{"formula": "V6Si2Ni3Pt9", "sg": "Amm2", "xc": "ML-r²SCAN", "width of the hyperbolic frequency range [eV]": 0.00}
{"formula": "Sr₃Cu₂Sb₄", "sg": "C2/m, monoclinic", "xc": "ML-r²SCAN+rVV10", "width of the hyperbolic frequency range [eV]": 0.00}
{"formula": "Sc2TeO", "sg": "P-6m2", "xc": "ML-r²SCAN", "width of the hyperbolic frequency range [eV]": 0.00}
{"formula": "Mg₂ZnAl₃", "sg": "Cmmm, orthorhombic", "xc": "ML-r²SCAN", "width of the hyperbolic frequency range [eV]": 0.00}
{"formula": "Ba₃MgIn", "sg": "Cmcm, orthorhombic", "xc": "ML-r²SCAN", "width of the hyperbolic frequency range [eV]": 0.00}
{"formula": "Y₃Ca₂Ge", "sg": "P3̄m1, trigonal", "xc": "ML-r²SCAN", "width of the hyperbolic frequency range [eV]": 0.00}
{"formula": "Mn₄Al₃", "sg": "C2/m, monoclinic", "xc": "ML-r²SCAN", "width of the hyperbolic frequency range [eV]": 0.00}
{"formula": "Am2Hf2O5Se2", "sg": "I4/mmm", "xc": "ML-r²SCAN", "width of the hyperbolic frequency range [eV]": 0.00}
{"formula": "NbMnB", "sg": "P6̄2m, hexagonal", "xc": "ML-r²SCAN", "width of the hyperbolic frequency range [eV]": 0.00}
{"formula": "Mg₄AuIn₅", "sg": "P4/mmm, tetragonal", "xc": "ML-r²SCAN", "width of the hyperbolic frequency range [eV]": 0.00}
{"formula": "La2Pd6As", "sg": "R-3m", "xc": "ML-r²SCAN", "width of the hyperbolic frequency range [eV]": 0.00}
{"formula": "Al₃SnMo₂S₃", "sg": "Immm, orthorhombic", "xc": "ML-r²SCAN", "width of the hyperbolic frequency range [eV]": 0.23}